Estimates, from a fitted model

Each compound, then its ML-estimated shear modulus [gigapascals]
BaSb is 16.9
NbC₀.₆₇₄₈Si₀.₂₈₉₂ is 139
Si₀.₈₅B₀.₀₁₅P₀.₁₅C₁.₀₁₇ is 174
NdAl3CdS7 is 23.9
Zn₀.₅₉₂Cd₀.₁₄₈Fe₀.₁₈Mg₀.₀₈Al₂O₄ is 96
V2Al6.06Ga14.14 is 35.3
Fe₀.₉₂Co₀.₀₈ is 77
Mn₂.₄₃Fe₀.₄₇Ca₀.₁₂Al₁.₉₂C₀.₀₆Si₃O₁₂ is 95
Ge₀.₉Sb₀.₁ is 39.3
LiPS0.02N1.98 is 95
Mn₂.₉Cr₀.₁Rh is 77
Zn₃Bi₂ is 15.1
Sr(LiO)2 is 56
B₂Pd is 84
Rb₂Sb₈Se₁₃ is 12.3
Cu₂Ga₀.₂Ge₀.₈Se₃ is 23.2
Na₃MnCuCO₇ is 23.2
BeGa₂O₄ is 107
MnPtCu₂ is 54
CsCdAs is 15.5
Cr3Bi is 47.1
V₂Sn is 68
Sc₀.₀₂Y₀.₉₈Cl₃ is 9.5
Al₆P is 40.0